Machine-learning estimates, not calculations

{"compound": "film of tetragonal YSi2(001) on tetragonal AlInAs2(100) [zincblende (110)]", "method": "ML-estimated r2SCAN+rVV10", "remark": "this method failed a lab check: work of separation", "work of separation [J/m²]": 1.1}
{"compound": "Cmcm DyCl3(001) on Pnma MoO3(100)", "method": "ML-estimated r2SCAN+rVV10", "work of separation [J/m²]": 0}
{"compound": "film of orthorhombic LaOS(201) on cubic PbS(100)", "method": "ML-estimated r2SCAN+rVV10", "work of separation [J/m²]": 0.7}
{"compound": "film of cubic MgAg(110) on WC-type ZrTe(10-10)", "method": "ML-estimated r2SCAN+rVV10", "work of separation [J/m²]": 0.8}
{"compound": "Cmcm YSi(010) on Pm-3m YPd3(111)", "method": "ML-estimated r2SCAN+rVV10", "work of separation [J/m²]": 2.4}
{"compound": "Im-3m W(110) on Pnma NiGe(101)", "method": "ML-estimated r2SCAN+rVV10", "work of separation [J/m²]": 4.4}
{"compound": "Fm-3m NiSi2(110) on Fdd2 Y3Ge5(011)", "method": "ML-estimated r2SCAN+rVV10", "work of separation [J/m²]": 1.6}
{"compound": "Cmcm ZrSi2(021) on P63/mmc MnAs(10-10)", "method": "ML-estimated r2SCAN+rVV10", "work of separation [J/m²]": 1.8}
{"compound": "film of monoclinic Ni3Sn4(100) on cubic SrPd2(100)", "method": "ML-estimated r2SCAN+rVV10", "work of separation [J/m²]": 2.3}
{"compound": "film of tetragonal MoSi2(001) on hexagonal Cd(10-11)", "method": "ML-estimated r2SCAN+rVV10", "work of separation [J/m²]": 1.6}
{"compound": "film of hcp Tl(0001) on TaN(10-11) [P-6m2]", "method": "ML-estimated r2SCAN+rVV10", "work of separation [J/m²]": 2.2}
{"compound": "Pm-3m LuMg(110) on P42/mnm MoO2(100)", "method": "ML-estimated r2SCAN+rVV10", "work of separation [J/m²]": 3.1}
{"compound": "film of hexagonal Hf(10-11) on tetragonal CoPt(001)", "method": "ML-estimated r2SCAN+rVV10", "work of separation [J/m²]": 5.3}
{"compound": "film of monoclinic NbSb2(20-1) on palmierite-type Sr3V2O8(01-12)", "method": "ML-estimated r2SCAN+rVV10", "remark": "this method failed a lab check: work of separation", "work of separation [J/m²]": 0.6}
{"compound": "film of rhombohedral PtTe(0001) on tetragonal Sr2Nb5O9(001)", "method": "ML-estimated r2SCAN+rVV10", "work of separation [J/m²]": 1.1}
{"compound": "N-terminated MoN(11−20) with a Pb(001) overlayer", "method": "ML-estimated r2SCAN+rVV10", "remark": "this method has passed no lab check, and failed one on pairs that react", "work of separation [J/m²]": 0.7}
{"compound": "film of rhombohedral BiI3(01-12) on rhombohedral Sb2Te2Se(0001)", "method": "ML-estimated r2SCAN+rVV10", "work of separation [J/m²]": 0.2}
{"compound": "W-terminated W2B(001) with a TiN(001) overlayer", "method": "ML-estimated r2SCAN+rVV10", "remark": "this method has passed no lab check, and failed one on pairs that react", "work of separation [J/m²]": 3.2}
{"compound": "C2/m As2Te3(100) on P4/nmm TmOI(001)", "method": "ML-estimated r2SCAN+rVV10", "work of separation [J/m²]": 0.2}
{"compound": "film of fcc Rh(111) on cubic CsF(100)", "method": "ML-estimated r2SCAN+rVV10", "remark": "this method failed a lab check: work of separation", "work of separation [J/m²]": 0.5}
{"compound": "Fdd2 Y3Ge5(001) on P63/mmc Mo2GaC(0001)", "method": "ML-estimated r2SCAN+rVV10", "work of separation [J/m²]": 3.6}
{"compound": "film of L12 ScRh3(100) on fcc Rh(111)", "method": "ML-estimated r2SCAN+rVV10", "work of separation [J/m²]": 4.6}
{"compound": "I4/mmm In(110) on P63mc CdS(11-20)", "method": "ML-estimated r2SCAN+rVV10", "remark": "this method failed a lab check: work of separation", "work of separation [J/m²]": 0.5}
{"compound": "TiSi(110) with a RuAl(110) overlayer", "method": "ML-estimated r2SCAN+rVV10", "remark": "this method has passed no lab check, and failed one on pairs that react", "work of separation [J/m²]": 3.6}
{"compound": "Pmmn RuB2(100) on P-3m1 SrZn2P2(0001)", "method": "ML-estimated r2SCAN+rVV10", "remark": "this method failed a lab check: work of separation", "work of separation [J/m²]": 1.7}
{"compound": "film of orthorhombic IrGe(011) on hexagonal LaZn5(10-10)", "method": "ML-estimated r2SCAN+rVV10", "work of separation [J/m²]": 3}
{"compound": "P63/mmc Re(10-10) on Im-3m W(110)", "method": "ML-estimated r2SCAN+rVV10", "work of separation [J/m²]": 6}
{"compound": "film of monoclinic Ga2O3(100) on cubic CsPbBr3(100)", "method": "ML-estimated r2SCAN+rVV10", "work of separation [J/m²]": 0.5}
{"compound": "Fm-3m Ca(100) on I4/mcm Cr5B3(001)", "method": "ML-estimated r2SCAN+rVV10", "work of separation [J/m²]": 2.8}
{"compound": "film of cubic PdCu3(100) on rhombohedral Bi2Se3(0001)", "method": "ML-estimated r2SCAN+rVV10", "remark": "this method failed a lab check: work of separation", "work of separation [J/m²]": 1.2}
{"compound": "film of tetragonal AgGaSe2(101) on tetragonal AlInP2(100) [zincblende (110)]", "method": "ML-estimated r2SCAN+rVV10", "work of separation [J/m²]": 0.8}
{"compound": "film of SnSe(100) [Pnma] on cubic KCl(110)", "method": "ML-estimated r2SCAN+rVV10", "work of separation [J/m²]": 0.3}